Estimates for ideal, clean interfaces

compound, theory, W_sep [J/m^2]
rhombohedral Ti₂O₃(0001) covered by hexagonal SrAg₅(0001), surrogate r2SCAN+rVV10, 1.53